Neural-network predictions for known or invented materials (not simulated directly).

formula  space group  functional  electron band mass [m_e]
hexagonal BaPbSi3O9  P-6c2  ML-r2SCAN meta-GGA  0.73